Learned estimates of DFT results (not calculations):

ML-r2SCAN+rVV10 with HSE06 band edges run on Al(001) on ZnO(11−20) (wurtzite structure) finished: n-type Schottky barrier = -0.35 eV
ML-DFT (r2SCAN) run on AuCo₂W (space group #123) finished: ħω_p = 3.87 eV
ML-r2SCAN+rVV10 run on AgAlBa₂Ge₇Zr₇ (space group #65) finished: enthalpy of formation = -0.71 eV per atom
ML-DFT (r2SCAN) run on Au₃CoCu₃Sc₃Ti₆ (space group #194) finished: G-modulus = 47.4 GPa
ML-DFT (r2SCAN) run on Au₃Ge₂Ni₂Pd₄Zr₆ (space group #123) finished: enthalpy of formation = -0.66 eV per atom
ML-r2SCAN+rVV10 run on La4Sb2PN2 (space group C2/m) finished: K0 = 43.1 GPa
ML-HSE06 with spin–orbit coupling run on In₀.₃₇₅Ga₀.₆₂₅As₀.₈₁₂₅Sb₀.₁₈₇₅/AlSb₀.₆₈₇₅As₀.₃₁₂₅ heterostructure on a (001) AlAs₀.₇₅Sb₀.₂₅ substrate (remark: this method failed a lab check) finished: valence band offset (In₀.₃₇₅Ga₀.₆₂₅As₀.₈₁₂₅Sb₀.₁₈₇₅ relative to AlAs₀.₃₁₂₅Sb₀.₆₈₇₅) = 0.02 eV
ML-r2SCAN+rVV10 run on Ca₄S₂SeTe (space group #82) finished: enthalpy of formation = -2.04 eV per atom